This thesis concerns Ga0.01B0.99P, which has an ML-estimated volume per atom of 11.70 Å³.
It is known that Cs2SnI5.52Cl0.48 has an ML-estimated bandgap of 1.09 eV.
Here we consider Cl3EuRb, which has an ML-estimated band-gap energy of 2.8 eV.
The ML-estimated hardness of Sr0.5Ba0.5N2O6 at room temperature is 1.39 GPa.
Working with Cl6Na2Zr? Remember its ML-estimated formation enthalpy is -2.20 eV atom⁻¹.
Ca2CoGe2O7 -> ML-estimated static relative permittivity: 16
The ML-estimated lattice constant c of CaC4S8H6 (I41/a) is 40.8 angstroms at ambient temperature.
Note that the room-temperature ML-estimated θ_D of Pb0.94Bi0.06 is 95.2 K.
Recall: the ML-estimated atomic volume of Ge4Pr2ScSi2 is 20.5 Å³.
At room temperature the ML-estimated bulk modulus K of Ge2Y is approximately 75 GPa.
The ML-estimated bandgap of KScSe2 is 2.16 electron volts.
The room-temperature ML-estimated thermal conductivity in CdTe3Ti is 1.8 W/(m K).